formula & symmetry & case & method & work function [eV] \\
\hline
Zr2RhZn & P21/m & (112) surface & ML-r2SCAN meta-GGA & 4.04 \\
TmZn & Pm-3m & (211) surface & ML-r2SCAN meta-GGA & 3.40 \\